Surrogate-model predictions

formula; symmetry; system; functional; remark; result
3C-SiC; F-43m; Bi on Si's site next to vanadium (V, which isn't a vacancy) on Si's site; ML-estimated hybrid DFT (HSE06); shallow levels aren't counted; E(1+/0) - E_VBM 1.5 eV
monoclinic HfO2; P21/c; Ba on Hf's site next to Mo on Hf's site; estimated hybrid DFT (HSE06); shallow levels aren't counted; E(3+/2+) - E_VBM 0.17 eV
quartz (silicon(IV) oxide); P3_221, no. 154; silver-for-silicon substitution adjacent to an interstitial sodium atom; ML-estimated hybrid DFT (HSE06); shallow levels aren't counted; E(1−/2−) - E_VBM 3.94 eV
diamond cubic Si; Fd-3m; Zn on Si's site next to interstitial Na; ML-predicted hybrid DFT (HSE06); shallow levels aren't counted; E(0/1−) - E_VBM 0.26 eV
wurtzite AlN; P63mc; Br on N's site next to a vacancy of N; estimated hybrid DFT (HSE06); shallow levels aren't counted; E(2+/1+) - E_VBM 3.55 eV
β-gallia; C2/m, no. 12; barium-for-gallium substitution adjacent to an interstitial fluorine atom; ML-predicted hybrid DFT (HSE06); shallow levels aren't counted; E(0/1−) - E_VBM 1.62 eV
alpha-gallium mononitride; -; carbon-for-nitrogen substitution adjacent to an interstitial fluorine atom; estimated hybrid DFT (HSE06); shallow levels aren't counted; E(4+/2+) - E_VBM 0.36 eV
corundum (aluminium oxide); -; iron-for-aluminum substitution adjacent to a selenium-for-oxygen substitution; surrogate hybrid DFT (HSE06); shallow levels aren't counted; E(3+/2+) - E_VBM 0.69 eV
monoclinic zirconium oxide; -; rhenium-for-zirconium substitution adjacent to a tungsten-for-zirconium substitution; surrogate hybrid DFT (HSE06); shallow levels aren't counted; E(1−/2−) - E_VBM 4.84 eV